Estimated by a model fitted to DFT

We ran ML-estimated r2SCAN+rVV10 on the Al₃Sc(111)/VC(110) (rock salt structure) interface (remark: this method has passed no lab check, and failed one on pairs that react) and found that its work of separation is 3.84 J/m².